Values estimated by a neural network for materials that may not exist (not simulated directly).

Calculations on monoclinic YMnPS (P2_1/c, No. 14) with ML-r2SCAN+rVV10 yield a formation energy of -1.54 eV/atom.
With ML-r²SCAN, we obtain for orthorhombic UTiNi2H6 (Amm2, No. 38) a formation energy of -0.32 eV/atom.